# Estimates from a network trained on simulations for materials that may not exist

ML-HSE06+SOC run on junction between In0.3125Ga0.6875As0.4375P0.5625 and Al0.375Ga0.625As0.75P0.25 on a (110) Al0.375Ga0.625As0.75P0.25 substrate finished: predicted band gap of Al0.375Ga0.625As0.75P0.25 = 1.95 eV
ML-HSE06+SOC run on junction between Sn0.03125Ge0.96875 and Ge0.34375Si0.65625 on a (001) In0.8125Al0.1875P substrate finished: predicted band gap of Si0.65625Ge0.34375 = 0.516 eV
ML-HSE06+SOC run on GaAs/Al0.75Ga0.25As0.9375P0.0625 on GaAs(001) finished: predicted band gap of Al0.75Ga0.25As0.9375P0.0625 = 1.96 eV
ML-HSE06+SOC run on junction between GaSb and Ga0.25Al0.75Sb on a (110) AlSb substrate finished: predicted band gap of Al0.75Ga0.25Sb = 1.40 eV
ML-HSE06+SOC run on ZnTe/InP0.875Sb0.125 on ZnTe(001) finished: predicted band gap of InP0.875Sb0.125 = 0.75 eV
ML-HSE06+SOC run on junction between Sn0.125Ge0.875 and Ge0.375Si0.625 on a (001) Si0.0625Ge0.9375 substrate finished: predicted band gap of Si0.625Ge0.375 = 0.64 eV
ML-HSE06+SOC run on In0.3125Ga0.6875As/Hg0.0625Zn0.9375Se on GaAs(001) finished: predicted band gap of Hg0.0625Zn0.9375Se = 2.08 eV
ML-HSE06+SOC run on junction between Ga0.3125In0.6875As and Al0.4375In0.5625As on a (001) GaAs0.875P0.125 substrate finished: predicted band gap of In0.5625Al0.4375As = 1.34 eV
ML-HSE06+SOC run on junction between InAs and Zn0.5Cd0.5Se0.5625Te0.4375 on a (001) AlAs0.5Sb0.5 substrate finished: predicted band gap of Zn0.5Cd0.5Se0.5625Te0.4375 = 1.43 eV
ML-HSE06+SOC run on junction between GaP0.4375As0.5625 and Al0.8125In0.1875P on a (001) GaP substrate finished: predicted band gap of In0.1875Al0.8125P = 2.05 eV
ML-HSE06+SOC run on junction between Ga0.8125In0.1875As and Ga0.5In0.5As on a (001) GaAs substrate finished: predicted band gap of In0.5Ga0.5As = 0.77 eV
ML-HSE06+SOC run on junction between GaSb and Al0.9375Ga0.0625As0.3125Sb0.6875 on a (001) AlSb substrate finished: predicted band gap of Al0.9375Ga0.0625As0.3125Sb0.6875 = 1.24 eV